Surrogate-model predictions

crystal, theory, remark, interfacial work of separation [J/m²]
WC-type MoP(10-10) deposited on orthorhombic Ca3SiO(001), ML-predicted r²SCAN+rVV10, this method failed a lab check: work of separation, 1.75
hexagonal Hf(10-11) deposited on monoclinic SrGa4O7(110), ML-predicted r²SCAN+rVV10, this method failed a lab check: work of separation, 3.02
P-3m1 SrZn2P2(10-11) on R-3m RbTmS2(10-11), ML-predicted r²SCAN+rVV10, -, 0.62
Immm Nb3B4(001) on P42/mnm ZnSb2O6(100), ML-predicted r²SCAN+rVV10, this method failed a lab check: work of separation, 3.81
antiperovskite Ti3InN(100) deposited on B2 VTc(110), ML-predicted r²SCAN+rVV10, -, 4.13
orthorhombic NiGe(011) deposited on cubic ScSb(100), ML-predicted r²SCAN+rVV10, -, 1.17
tetragonal CuAu(001) deposited on fcc Au(110), ML-predicted r²SCAN+rVV10, -, 3.29
cubic ZrMo2(110) deposited on tetragonal SnO2(100), ML-predicted r²SCAN+rVV10, this method failed a lab check: work of separation, 4.3
Pbcn W2C(101) on P42/mnm TiO2(100), ML-predicted r²SCAN+rVV10, this method failed a lab check: work of separation, 1.97
cubic FeRh(111) deposited on bcc Ra(110), ML-predicted r²SCAN+rVV10, -, 2.12
hexagonal Nb3S4(11-20) deposited on tetragonal PdHg(101), ML-predicted r²SCAN+rVV10, -, 0.8
P-3m1 TiTe2(0001) on I-42d CdSiAs2(110), ML-predicted r²SCAN+rVV10, this method failed a lab check: work of separation, 0.24
cubic TiN(100) deposited on tetragonal KrF2(112), ML-predicted r²SCAN+rVV10, this method failed a lab check: work of separation, 3.65
hexagonal PtSb(10-10) deposited on fcc Cu(100), ML-predicted r²SCAN+rVV10, -, 1.97
Pnma Ni3B(010) on P63/mmc TaS2(0001), ML-predicted r²SCAN+rVV10, -, 2.24
tetragonal TiAl3(101) deposited on orthorhombic ZrSi(010), ML-predicted r²SCAN+rVV10, -, 2.9
tetragonal TiAlN2(001) [rock salt (100)] deposited on half-Heusler DyNiSb(100), ML-predicted r²SCAN+rVV10, this method failed a lab check: work of separation, 2.23
tetragonal HfO2(001) deposited on cubic PtP2(100), ML-predicted r²SCAN+rVV10, -, 1.23
P63/mmc NiAs(10-10) on Pm-3m NiAl(111), ML-predicted r²SCAN+rVV10, -, 2.52
Fm-3m Al(111) on Fm-3m Cs2ZrCl6(110), ML-predicted r²SCAN+rVV10, this method failed a lab check: work of separation, 0.2
B2 ErMg(111) deposited on hexagonal Ti2InN(0001), ML-predicted r²SCAN+rVV10, -, 3.3
L12 VIr3(110) deposited on hexagonal NdGa2(0001), ML-predicted r²SCAN+rVV10, -, 4.5
α-Pa(110) deposited on monoclinic CuAl(10-1), ML-predicted r²SCAN+rVV10, -, 3.05
Fm-3m BaO(100) on Immm LiC(101), ML-predicted r²SCAN+rVV10, -, 0.83